Estimated by a model fitted to DFT

polar orthorhombic HfO2, single N atom replacing O and a vacant O site side by side
functional: ML-HSE06
energy lowering upon pairing, N_O(-1) + v_O(0) → N_O–v_O(-1): 0.12 eV

wurtzite BeO, Zn on Be's site next to Zn on Be's site
functional: ML-HSE06
complex binding energy, Zn_Be(0) + Zn_Be(0) → Zn_Be–Zn_Be(0): -0.02 eV

monoclinic ZrO2, complex of Na replacing a Zr atom and a C interstitial
functional: ML-HSE06
binding energy (attraction positive) for Na_Zr(-3) + C_i(+4) → Na_Zr–C_i(+1): 3.8 eV

β-Si3N4, Zr on the Si sublattice and a single Be interstitial side by side
functional: estimated HSE06
fixed-charge binding energy for Zr_Si(-2) + Be_i(0) → Zr_Si–Be_i(-2): 1.25 eV

zinc-blende BAs, Li_B-Ta_B pair
functional: surrogate HSE06
binding energy of the complex formed via Li_B(-2) + Ta_B(+1) → Li_B–Ta_B(-1): 1.05 eV

zinc-blende ZnS, complex of arsenic in place of one zinc atom and interstitial hydrogen
functional: surrogate HSE06
complex binding energy, As_Zn(+1) + H_i(+1) → As_Zn–H_i(+2): -0.08 eV

wurtzite GaN, nearest-neighbor pair of Ta replacing a Ga atom and Mg in place of one Ga atom
functional: ML-HSE06
pair binding energy (Mg_Ga(-1) + Ta_Ga(+2) → Mg_Ga–Ta_Ga(+1)): 1.04 eV

bixbyite In2O3, complex of a vacancy on the O sublattice and a single Ba atom replacing In at nearest-neighbour separation
functional: ML-predicted HSE06
binding energy for all-neutral constituents: 3.16 eV